Machine-learning estimates, not calculations

TiSe(10-10)/hexagonal Co(10-11) by ML-estimated r2SCAN+rVV10 -> work of separation 2.8 J/m2
Bi2Ir2O7(100)/Fe(110) by ML-estimated r2SCAN+rVV10 -> work of separation 2.3 J/m2
I4/mmm TiAl3(112) on I4/mcm Ba3SiO5(110) by ML-estimated r2SCAN+rVV10 (remark: this method failed a lab check: work of separation) -> work of separation 1.8 J/m2
Nb3Se4(10-10)/ThN(100) by ML-estimated r2SCAN+rVV10 -> work of separation 1.5 J/m2
Nb3Au(110)/Mg(0001) by ML-estimated r2SCAN+rVV10 -> work of separation 2.6 J/m2
IrO2(101)/GdSb(100) by ML-estimated r2SCAN+rVV10 -> work of separation 2.9 J/m2
TiIr3(110)/TaRu(101) by ML-estimated r2SCAN+rVV10 -> work of separation 5.6 J/m2
P6222 NbSi2(0001) on P-3m1 MgI2(0001) by ML-estimated r2SCAN+rVV10 (remark: this method failed a lab check: work of separation) -> work of separation 0.4 J/m2
Sr(111)/ZrSi2(001) (C49 structure) interface by ML-estimated r2SCAN+rVV10 (remark: this method has passed no lab check, and failed one on pairs that react) -> work of separation 1.6 J/m2
Ti2AlC(0001)/YH2(110) by ML-estimated r2SCAN+rVV10 -> work of separation 1.9 J/m2
PtSi(011)/Cs2P3(111) by ML-estimated r2SCAN+rVV10 (remark: this method failed a lab check: work of separation) -> work of separation 0.8 J/m2
Bi2Ru2O7(110)/Nb(110) by ML-estimated r2SCAN+rVV10 -> work of separation 4.6 J/m2